Approximate values from a learned model for known or invented materials (not calculations).

| formula | space group | system | method | remark | E_vac − E_VBM [eV] |
|---|---|---|---|---|---|
| CaMnZnP2 | P21/c | (110) facet, from the bulk band edges | ML-r2SCAN+rVV10 | - | 4.0 |
| Nb2Te9 | P-1 | (001) surface, from the bulk band edges | ML-HSE06 | - | 4.9 |
| Zn2OS | Pna21 | (210) facet, from the bulk band edges | ML-r2SCAN+rVV10 | - | 6.4 |
| MgFe(CO3)2 | P-1 | (001) facet, from the bulk band edges | ML-r2SCAN+U | - | 5.8 |
| BiSb2AsO6 | P-1 | (1-10) surface, from the bulk band edges | ML-HSE06 | - | 5.8 |
| AlP | F-43m | (110) facet, from the bulk band edges | ML-r²SCAN | - | 5.9 |
| SrSmNaS3 | Pnma | (001) surface, from the bulk band edges | ML-r²SCAN | 4f levels left out | 4.2 |
| RbHf2(PO4)3 | R-3c | (12-32) facet, from the bulk band edges | ML-HSE06 | - | 8.5 |